| crystal | symmetry | method | K0 [GPa] |
|---|---|---|---|
| CoScAl2O6 | Cm | ML-DFT (r2SCAN) | 198 |
| Sr2Pu3O9 | I23 | ML-DFT (r2SCAN) | 99 |
| TaRh3Ge3 | P63/mmc | ML-DFT (r2SCAN) | 195 |
| Ag2Ru2Sn | C2/m | ML-DFT (r2SCAN) | 139 |